Machine-learning estimates for known or invented materials (not first-principles results).

Within ML-DFT-HSE06, V$_5$Gd$_3$La$_2$O$_{20}$ [I4$_1$/amd, tetragonal] is found to have an estimated band gap of 4.44 eV.

Within ML-DFT-r2SCAN, HfLu$_2$LaCaSb$_3$O$_{15}$ [P$\bar{1}$, triclinic] is found to have an electron effective mass m* of 0.49 m_0.

Within ML-r²SCAN+rVV10, TcCa$_2$Fr$_2$Ge$_2$IBr$_{13}$ [P$\bar{1}$, triclinic] is found to have an electron effective mass m* of 7.2 m_0.

ZnCd on amorphous Al2O3 was studied in ML-DFT-r2SCAN (remark: a learned potential made the glass), where its work of adhesion W$_{ad}$ for rigid separation equals 0.56 J/m2.

Within ML-r²SCAN+rVV10, the In$_4$Mg$_2$HgSe$_9$(1$\bar{2}$1) surface [P1, triclinic] is found to have a surface energy σ of 0.58 J/m2.

Within ML-r²SCAN+rVV10, the TiVSe$_4$ homobilayer (remark: this method failed a lab check) is found to have an ideal work of separation of 0.349 J/m2.

Within ML-DFT-r2SCAN, HgAg$_2$O$_2$ [P4$_3$2$_1$2, tetragonal] is found to have an ion-clamped dielectric constant (r²SCAN) of 7.12.

the Bi$_3$Te$_2$ homobilayer was studied in ML-r²SCAN+rVV10 (remark: this method failed a lab check), where its ideal work of separation equals 0.346 J/m2.